Estimates for ideal, clean interfaces

TiSi2(001) (Cmcm) on top of rhombohedral SrZrN2(10-14) was studied in surrogate r2SCAN+rVV10 (remark: this method failed a lab check: work of separation), where its work of separation equals 1.2 J/m². Within surrogate r2SCAN+rVV10, tetragonal CoPt(001) on top of hexagonal Pr(0001) is found to have a work of separation of 4.1 J/m². rhombohedral Bi4Se3(0001) on top of orthorhombic Ni2Ge(101) was studied in surrogate r2SCAN+rVV10, where its work of separation equals 1.3 J/m². hexagonal Ru(10-11) on top of C15 MgCu2(111) was studied in surrogate r2SCAN+rVV10, where its work of separation equals 4.1 J/m². cubic NiAl(110) on top of B20 PdGa(100) was studied in surrogate r2SCAN+rVV10, where its work of separation equals 2.7 J/m². Within surrogate r2SCAN+rVV10, cubic BaS(100) on top of hexagonal K3Bi(0001) is found to have a work of separation of 0.3 J/m². Pnnm CaCl2(010) on I41/amd Mg2NF(001) was studied in surrogate r2SCAN+rVV10, where its work of separation equals 0.5 J/m². Within surrogate r2SCAN+rVV10, β′-TaRu(101) on top of monoclinic GdNbO4(22-1) (remark: this method failed a lab check: work of separation) is found to have a work of separation of 2.2 J/m². Within surrogate r2SCAN+rVV10, cubic CoSi2(111) on top of marcasite-type CuSe2(101) is found to have a work of separation of 1.3 J/m². Within surrogate r2SCAN+rVV10, Fm-3m Ca(100) on Fm-3m K2O(111) (remark: this method failed a lab check: work of separation) is found to have a work of separation of 0.5 J/m². Within surrogate r2SCAN+rVV10, pyrite CoS2(100) on top of chalcopyrite MgGeP2(100) (remark: this method failed a lab check: work of separation) is found to have a work of separation of 0.9 J/m². Im-3m K(100) on Im-3m Mo(111) was studied in surrogate r2SCAN+rVV10, where its work of separation equals 1.1 J/m².